Estimated by a model fitted to DFT

When yttrium at the aluminum position neighboring lithium at the aluminum position (YAl–LiAl) in sapphire (aluminium oxide) is calculated with ML-DFT-HSE06, the association energy ((Li_Al-Y_Al)^+ formed from Li_Al^+ + Y_Al^0, positive if bound) is 0.77 eV.
When C on Sc's site next to interstitial Be in cubic Sc2O3 (Ia-3) is calculated with ML-estimated DFT-HSE06, the association energy ((C_Sc-Be_i)^3+ formed from C_Sc^+ + Be_i^2+, positive if bound) is 1.05 eV.
When V_Hf-mediated Y_Hf diffusion in polar orthorhombic hafnium dioxide (#29) (q = -5) is calculated with ML-predicted DFT-r2SCAN, the migration barrier is 2.77 eV.
We ran ML-DFT-HSE06 on scandium at the silicon position neighboring palladium at the germanium position (ScSi–PdGe) in zinc-blende Si0.5Ge0.5 (#216) (alloy with ordered site occupancy) and found that its association energy ((Pd_Ge-Sc_Si)^0 formed from Pd_Ge^+ + Sc_Si^-, positive if bound) is 0.83 eV.
When manganese at the aluminum position neighboring hafnium at the aluminum position (MnAl–HfAl) in 2H-aluminium nitride is calculated with surrogate DFT-HSE06, the association energy (Fermi level in the middle of the gap, positive if bound) is 0.75 eV.
When nickel in an interstitial position neighboring interstitial nitrogen (Ni_i–N_i) in wurtzite gallium mononitride (#186) is calculated with ML-DFT-HSE06 (remark: shallow levels aren't counted), the (+/0) defect level above the top of the valence band is 1.94 eV.
We ran ML-predicted DFT-HSE06 on Ba on Ga's site next to Lu on Ga's site in zinc-blende GaAs (F-43m) (remark: shallow levels aren't counted) and found that its (0/-) defect level above the top of the valence band is 0.36 eV.
When zinc at the silicon position neighboring magnesium at the silicon position (ZnSi–MgSi) in hafnon (hafnium(IV) silicate) is calculated with estimated DFT-HSE06 (remark: shallow levels aren't counted), the (+/0) defect level below the bottom of the conduction band is 6.69 eV.
We ran ML-estimated DFT-HSE06 on cobalt in an interstitial position neighboring arsenic at the zirconium position (Co_i–As_Zr) in ordered Hf0.5Zr0.5O2 (#7) (alloy with ordered site occupancy) (remark: shallow levels aren't counted) and found that its (4+/3+) defect level above the top of the valence band is 1.49 eV.
We ran ML-estimated DFT-HSE06 on Mg on Ge's site next to interstitial N in rutile GeO2 (P42/mnm) and found that its association energy ((Mg_Ge-N_i)^2- formed from Mg_Ge^2- + N_i^0, positive if bound) is 0.37 eV.
We ran ML-estimated DFT-HSE06 on sodium in an interstitial position neighboring tellurium at the oxygen position (Na_i–Te_O) in α-quartz silicon(IV) oxide (remark: shallow levels aren't counted) and found that its (+/-) defect level above the top of the valence band is 6.06 eV.
When antimony at the cerium position neighboring beryllium at the cerium position (SbCe–BeCe) in fluorite cerium(IV) oxide is calculated with ML-DFT-HSE06 (remark: shallow levels aren't counted), the (-/3-) defect level above the top of the valence band is 3.07 eV.
When diffusion of interstitial titanium in zinc-blende gallium(III) antimonide (#216) (q = +1) is calculated with estimated DFT-r2SCAN, the migration barrier is 1.34 eV.
We ran ML-predicted DFT-r2SCAN on diffusion of interstitial ruthenium in 3C-carborundum (#216) (q = +3) and found that its migration barrier is 2.74 eV.
When vanadium in an interstitial position neighboring a substitutional boron atom in germanium-I is calculated with surrogate DFT-HSE06 (remark: shallow levels aren't counted), the (+/0) defect level above the top of the valence band is 0.5 eV.
When Zr migration by the vacancy mechanism in ZnS (F-43m) (zinc-blende, on Zn's site, paired with a vacancy of Zn, charge -1) is calculated with ML-predicted DFT-HSE06, the migration barrier is 1.62 eV.